Machine-learning estimates, not calculations

[ML-r²SCAN+rVV10] P-3m1 TiTe2(0001) on R-3c TeO3(0001) (remark: this method failed a lab check: work of separation): work of separation = 0.95 J/m²
[ML-r²SCAN+rVV10] hexagonal ZnO(10-10) on top of 4H SiC(11-20): work of separation = 2.56 J/m²
[ML-r²SCAN+rVV10] trigonal BiPO₄(10-10) on top of rhombohedral Sb₂Te₂Se(0001): work of separation = 0.16 J/m²
[ML-r²SCAN+rVV10] hexagonal Cr₂AlC(0001) on top of trigonal Te(10-10) (remark: this method failed a lab check: work of separation): work of separation = 3.21 J/m²
[ML-r²SCAN+rVV10] Ca(001)/scheelite-structured SrMoO₄(001) (remark: this method failed a lab check: a work of adhesion's change between two substrates): work of separation = 1.06 J/m²
[ML-r²SCAN+rVV10] bcc V(100) on top of hexagonal CrSb(10-10): work of separation = 3.02 J/m²
[ML-r²SCAN+rVV10] cubic CuCl(111)A on top of tetragonal Bi₂O₂Se(101): work of separation = 0.42 J/m²
[ML-r²SCAN+rVV10] Pm-3m TbHg(110) on Fm-3m NaCl(100) (remark: this method failed a lab check: work of separation): work of separation = 0.41 J/m²
[ML-r²SCAN+rVV10] B2 ErMg(111) on top of δ-NbN(100): work of separation = 2.51 J/m²
[ML-r²SCAN+rVV10] fcc Pt(111) on top of monoclinic MgV₂O₆(001) (remark: this method failed a lab check: work of separation): work of separation = 0.98 J/m²
[ML-r²SCAN+rVV10] orthorhombic Na₃AgO₂(011) on top of tetragonal CaMoO₄(101): work of separation = 0.91 J/m²
[ML-r²SCAN+rVV10] hexagonal V₂AlC(0001) on top of cubic LaSb(100): work of separation = 2.47 J/m²
[ML-r²SCAN+rVV10] β-ThCl₄(001) on top of tetragonal Cs₂HgO₂(001): work of separation = 0.27 J/m²
[ML-r²SCAN+rVV10] cubic CeO₂(110) on top of tetragonal Ba₄Sb₂O(101): work of separation = 0.98 J/m²
[ML-r²SCAN+rVV10] fcc Rh(100) on top of monoclinic Co₂Al₉(001): work of separation = 5.51 J/m²
[ML-r²SCAN+rVV10] rhombohedral NdAlO₃(0001) on top of zircon-type GdVO₄(110): work of separation = 1.39 J/m²
[ML-r²SCAN+rVV10] I-42m Cu2CdSnTe4(001) on Pnma ThSe2(100): work of separation = 0.33 J/m²
[ML-r²SCAN+rVV10] chalcopyrite CuAlTe₂(110) on top of rhombohedral KTbS₂(10-14): work of separation = 0.53 J/m²
[ML-r²SCAN+rVV10] rutile IrO₂(110) on top of tetragonal PaAs₂(001): work of separation = 2.93 J/m²
[ML-r²SCAN+rVV10] cubic TiC(100) on top of tetragonal NbPd₃(101): work of separation = 3.11 J/m²
[ML-r²SCAN+rVV10] bcc Mo(110) on top of tetragonal Zr₂Si(101): work of separation = 4.38 J/m²
[ML-r²SCAN+rVV10] pyrite-type PdAs₂(111) on top of delafossite PtCoO₂(0001): work of separation = 4.36 J/m²
[ML-r²SCAN+rVV10] L12 VIr₃(100) on top of tetragonal Zr₂Ni(110): work of separation = 5.53 J/m²
[ML-r²SCAN+rVV10] hexagonal Hf(0001) on top of tetragonal W₅Si₃(110): work of separation = 4.42 J/m²